Surrogate-model predictions for materials that may not exist

1. TmMg(111) [Pm-3m] on CaF2(110) [Fm-3m], coincidence cell 2: ML-r²SCAN+rVV10 with HSE06 band edges (remark: this method failed a lab check; 4f levels left out) electron barrier 1.56 eV
2. MoAl2S4 (10-10) surface [P-3m1]: ML-r²SCAN+rVV10 ionization energy 5.11 eV
3. Ba5MgIn2 [I4/mcm], interstitial In (In_i) diffusion, path: the easiest: ML-r²SCAN on a learned potential's paths migration barrier 0.46 eV
4. La5Zr3Al3Hg2Ir6 [Pm]: ML-r2SCAN meta-GGA formation energy -0.80 eV/atom
5. Sr2Cu2Ir2Pd4Rh [Cmcm]: ML-r²SCAN+rVV10 bulk modulus 137 GPa
6. Ta3V8Al [R3m]: ML-r2SCAN meta-GGA formation energy -0.06 eV/atom
7. InAs/ZnTe0.5Se0.5 heterojunction on a (001) ZnTe substrate: ML-HSE06 with spin–orbit coupling (remark: this method failed a lab check) electron barrier from the first layer into the second 1.10 eV
8. CaScSiO4F (011) surface [P212121], from the bulk band edges: ML-HSE06 hybrid DFT ionization energy 7.36 eV
9. Ni2RhCu [P4/ncc]: ML-DFT (PBEsol) phonon-limited resistivity at 300 K 4.7 μΩ cm
10. MoNi3 on GaN(0001): ML-r²SCAN with HSE06 band edges (remark: this method failed a lab check) electron barrier 1.01 eV
11. ZnTe2O6 [Cmcm]: ML-r2SCAN meta-GGA static dielectric constant 23.7
12. Sc6MgGa (101) surface [P4/mmm]: ML-r2SCAN meta-GGA work function 3.28 eV
13. CsP5 [R3m]: ML-r²SCAN+rVV10 formation energy -0.25 eV/atom
14. silicon tantalum aluminum oxide glass (Si0.8Ta0.16Al0.04O2.06): ML-r²SCAN+rVV10 (remark: a learned potential made the glass) Young's modulus 66 GPa
15. Al4SeS8 (210) surface [F-43m]: ML-r2SCAN meta-GGA surface energy 0.13 J/m2
16. BaRa3O4 [Cmmm], Al-on-Ra substitution: ML-HSE06 hybrid DFT (remark: further charges may be stable) transition level above valence band (+1/0) 3.04 eV
17. Lu2CoRhO6 [R-3]: ML-PBEsol+U (remark: without LO-TO splitting) highest zone-center phonon frequency 652 cm-1
18. RuPtZn6 [Fm-3m]: ML-r2SCAN meta-GGA bulk modulus 150 GPa
19. S-Ga-Ge glass (28 at.% Ga and 16 at.% Ge, balance S): an ML model of a learned potential density 3.38 g/cm³
20. ZnGaPTe (10-14) surface [R3m]: ML-r2SCAN meta-GGA ionization energy 5.30 eV
21. P42/nmc ZrO2(001) on P21/c Bi2O3(10-1): ML-r²SCAN+rVV10 (remark: this method failed a lab check) work of separation 0.85 J/m²
22. AgGaS2 [I-42d], Ag and Ga on each other's sites, charge: 0: ML-r2SCAN meta-GGA energy to exchange two nearby atoms 1.80 eV
23. AgNO3 [P21212], Pr on Ag's site, in the growth that favours it most: ML-r²SCAN with HSE06 band edges (remark: further charges may be stable) formation energy with Fermi level in mid gap 3.45 eV
24. AuTa2Se6 [C2/m], neutral Au vacancy, Au-rich: ML-r²SCAN+rVV10 formation energy 1.13 eV